Surrogate-model predictions

With ML-r2SCAN+rVV10, we obtain for P63/mmc Co(10-11) on P-3m1 Ti2O(0001) an interfacial work of separation of 5.49 J m-2.

Calculations on Lu(0001) [P6$_3$/mmc] deposited on HfO$_2$(001) [P4$_2$/nmc] with ML-r2SCAN+rVV10 (remark: this method failed a lab check: work of separation) yield an interfacial work of separation of 2.29 J m-2.

With ML-r2SCAN+rVV10, we obtain for R-3m As(0001) on Pnma BaCeO3(010) (remark: this method failed a lab check: work of separation) an interfacial work of separation of 0.56 J m-2.

With ML-r2SCAN+rVV10, we obtain for Ti$_3$AlC(110) [Pm$\bar{3}$m] deposited on Ni$_3$Sn$_4$(001) [C2/m] an interfacial work of separation of 3.55 J m-2.

Calculations on CuZn(110) on O-ended PdCoO2(0001) (delafossite structure) with ML-r2SCAN+rVV10 (remark: this method has passed no lab check, and failed one on pairs that react) yield an interfacial work of separation of 3 J m-2.

With ML-r2SCAN+rVV10, we obtain for PdF$_4$(100) [Fdd2] deposited on LiRhO$_2$(10$\bar{1}$4) [R$\bar{3}$m] an interfacial work of separation of 3 J m-2.

Calculations on Fm-3m Li2O(111) on Cmcm AgCuS(100) with ML-r2SCAN+rVV10 yield an interfacial work of separation of 0.32 J m-2.

With ML-r2SCAN+rVV10, we obtain for NbO(110) [Pm$\bar{3}$m] deposited on NbN(100) [Fm$\bar{3}$m] an interfacial work of separation of 1.88 J m-2.

With ML-r2SCAN+rVV10, we obtain for the GeO$_2$(110) (rutile structure)–AgMg(110) interface (remark: this method failed a lab check: a work of adhesion's change between two substrates) an interfacial work of separation of 1.57 J m-2.

With ML-r2SCAN+rVV10, we obtain for Se(10$\bar{1}$0) [P3$_1$21] deposited on B(10$\bar{1}$1) [R$\bar{3}$m] an interfacial work of separation of 2.85 J m-2.

With ML-r2SCAN+rVV10, we obtain for HoRh(111) [Pm$\bar{3}$m] deposited on InTe(111) [Fm$\bar{3}$m] an interfacial work of separation of 2.34 J m-2.

With ML-r2SCAN+rVV10, we obtain for Nb$_5$B$_6$(010) [Cmmm] deposited on WSi$_2$(101) [I4/mmm] an interfacial work of separation of 4.2 J m-2.

With ML-r2SCAN+rVV10, we obtain for the Na$_2$O(110) (antifluorite type)–Ir(001) interface (remark: this method failed a lab check: a work of adhesion's change between two substrates) an interfacial work of separation of 1.72 J m-2.

With ML-r2SCAN+rVV10, we obtain for C2/m TaAs2(20-1) on P63/mmc Lu(10-10) an interfacial work of separation of 3.21 J m-2.

Calculations on TmMg(100) [Pm$\bar{3}$m] deposited on RbF(100) [Fm$\bar{3}$m] with ML-r2SCAN+rVV10 (remark: this method failed a lab check: work of separation) yield an interfacial work of separation of 0.55 J m-2.

With ML-r2SCAN+rVV10, we obtain for In(101) [I4/mmm] deposited on NiS(10$\bar{1}$1) [R3m] an interfacial work of separation of 1.37 J m-2.

Calculations on Hf$_2$S(0001) [P6$_3$/mmc] deposited on TiNiSn(110) [F$\bar{4}$3m] with ML-r2SCAN+rVV10 (remark: this method failed a lab check: work of separation) yield an interfacial work of separation of 3.79 J m-2.

With ML-r2SCAN+rVV10, we obtain for LuNbO$_4$(010) [C2/c] deposited on Ba$_2$OTe(001) [P4/nmm] an interfacial work of separation of 0.69 J m-2.

Calculations on Co$_2$AlSi$_2$(0001) [P$\bar{3}$m1] deposited on BeS(111)B [F$\bar{4}$3m] with ML-r2SCAN+rVV10 (remark: this method failed a lab check: work of separation) yield an interfacial work of separation of 1.08 J m-2.

With ML-r2SCAN+rVV10, we obtain for HoRh(100) [Pm$\bar{3}$m] deposited on Nb$_4$N$_5$(001) [I4/m] an interfacial work of separation of 3.15 J m-2.

Calculations on LaMg$_2$(111) [Fd$\bar{3}$m] deposited on Y$_2$C(0001) [R$\bar{3}$m] with ML-r2SCAN+rVV10 yield an interfacial work of separation of 1.87 J m-2.

With ML-r2SCAN+rVV10, we obtain for LaCuO$_3$(01$\bar{1}$2) [R$\bar{3}$c] deposited on ZnGeP$_2$(100) [I$\bar{4}$2d] (remark: this method failed a lab check: work of separation) an interfacial work of separation of 3 J m-2.

Calculations on P-62m Pt2Ge(11-21) on Fm-3m Rh(110) with ML-r2SCAN+rVV10 yield an interfacial work of separation of 3.77 J m-2.

With ML-r2SCAN+rVV10, we obtain for the Zr-ended CaZrO$_3$(010) (orthorhombic perovskite type)–Pb(001) interface (remark: this method failed a lab check: a work of adhesion's change between two substrates) an interfacial work of separation of 0.54 J m-2.